Within ML-RPBE, the (111) surface of Mn2ZrAl (Fm-3m) is found to have a RPBE adsorption energy of OH of -1.54 eV.

Within ML-PBEsol, BaCd₄Ge₃ (barium cadmium germanide) (#123) is found to have a predicted E_gap of 0.00 eV.

melt-quenched amorphous Al-B-La-O-N (cation ratio Al:B:La = 69:17:14, N/(N+O) = 0.42) was studied in ML-r2SCAN+rVV10 (remark: a learned potential made the glass), where its mass density (ρ) equals 3.63 g/cc.

Within an ML model of a dielectric-dependent hybrid + SOC, the interface of PbTiO₃ with BaSnO₃, coherently strained to (001)-oriented LaAlO₃ (remark: this method failed a lab check) is found to have a ΔE_v (PbTiO₃ relative to BaSnO₃) of 1.90 eV.

Ca3(PO4)2 (R-3m) was studied in ML-DD-r2SCANH, where its predicted E_gap equals 9.45 eV.

The (001) face of K₂Rb₂V₃S₁₄ (potassium rubidium vanadium sulfide) (#71) (from the bulk band edges) was studied in ML-r2SCAN, where its IP equals 4.06 eV.

Sr8AsP4 (C2/m) was studied in ML-r2SCAN+rVV10, where its plasma energy ħω_p equals 0.73 eV.

Within ML-r2SCAN, a dilute Si impurity in Mn (#213) is found to have a solution enthalpy referenced to the pure solute element of -0.84 eV.

Ta14NbW (Pbcm) was studied in ML-r2SCAN, where its plasma energy ħω_p equals 6.36 eV.

Within ML-r2SCAN+rVV10, Sn(100) on top of ZrC(110) (rock salt structure) (remark: this method failed a lab check) is found to have a work of separation of 2.70 J m⁻².

BeGe₂Si₃P₂ (#115) (temperature: 300) was studied in ML-r2SCAN, where its mean κ_lat at room temperature with no phonon–isotope scattering (r2SCAN phonon BTE) equals 106 W/m·K.

Ag(111) on top of Mg₂SiO₄(100) (olivine structure) was studied in ML-r2SCAN+rVV10 with HSE06 band edges, where its n-type barrier height equals 3.73 eV.

The (0001) surface of W3ZnC (R-3m) was studied in ML-r2SCAN, where its surface energy γ equals 1.77 J m⁻².

cubic CaS(100) on rhombohedral KDyS₂(10-14) was studied in ML-r2SCAN+rVV10 with HSE06 band edges (remark: 4f levels left out), where its ΔE_v (CaS relative to KDyS₂) equals -0.07 eV.

Li2ScGe2 (I4/mmm) was studied in ML-optB86b-vdW, where its predicted E_gap equals 0.00 eV.

intermetallic MgCu₅Mo₂ (#123) was studied in ML-r2SCAN, where its modulus of rigidity (G) equals 61 GPa.

The (4-3-11) face of TlRhGeS₄ (#148) (from the bulk band edges) was studied in ML-r2SCAN, where its IP equals 5.70 eV.

Ba₂BiInS₅ (barium bismuth indium sulfide) (#36) was studied in ML-r2SCAN+rVV10, where its CBM effective mass equals 0.41 m_0.

tetragonal HgCdTe₂(001) [zincblende (100)]/orthorhombic Rb₂PtS₂(011) was studied in ML-r2SCAN+rVV10 (remark: this method failed a lab check), where its work of separation equals 0.36 J m⁻².

LaNd3Ag4Cl16 (P-4) was studied in ML-r2SCAN+rVV10, where its CBM effective mass equals 9.8 m_0.

Within ML-r2SCAN, a dilute Al impurity in Sn (#141) is found to have a solution enthalpy referenced to the pure solute element of 0.38 eV.

The (010) face of Al₃AsSe₂ (#71) was studied in ML-RPBE, where its DFT-RPBE adsorption energy E_ads of Cl equals -1.14 eV.

Within ML-r2SCAN+rVV10 with HSE06 band edges, single-layer ZrNCl supported on Ti(0001) (remark: this method failed a lab check) is found to have an n-type barrier height of -0.23 eV.

Rb₄Fe₄IBr₃O₂₄ (#15) was studied in ML-r2SCAN, where its optical dielectric constant calculated with r2SCAN equals 3.45.